Machine-learning estimates (not simulated directly)

V₄IrCuC₂ [P6̄m2, hexagonal]
functional: ML-r²SCAN
cohesive energy: 6.06 eV/atom

SSe5 [C2]
functional: ML-r2SCAN+rVV10
vibrational free energy (200 K): -5.7 meV/atom

Ra₇Cl₂F₁₂ [P6̄, hexagonal]
functional: ML-r²SCAN
mean sound speed: 2.01 km/s

Al₄Cr₃Mo₃ [P3̄m1, trigonal]
functional: ML-r²SCAN
transverse sound speed: 3.72 km/s

Hf3TeIr2ZnIn2 [Amm2]
functional: ML-r²SCAN
states at Fermi level with spin-orbit coupling: 0.359 per eV per atom

TlBa₂RuO₆ [Fm3̄m, cubic]
functional: ML-r²SCAN
estimated gap slope with log volume: -0.06 eV

Mg₃Zn₅ [C2/m, monoclinic]
functional: ML-r²SCAN
reflectance (650 nm): 79.7 %

Ba₂ZnN₂ [I4/mmm, tetragonal], substitutional manganese impurity at the barium site (MnBa)
functional: ML-HSE06
remark: further charges may be stable
transition level below conduction band (+1/0): 0.70 eV

Ca8Mg2Ag [C2/m]
functional: ML-r²SCAN
states at the Fermi level: 1.08 per eV per atom

Bi₂Sn₂S₅ [P3̄m1, trigonal]
functional: ML-r2SCAN+rVV10
elastic constant (C12): 30 GPa

CuH34C29SN11 [I41/a]
functional: ML-r2SCAN+rVV10
vibrational free energy (298 K): 191 meV/atom

La2YHfAl5O14 [P222]
functional: ML-r2SCAN shifted to the HSE06 gap
refractive index at 589 nm: 1.91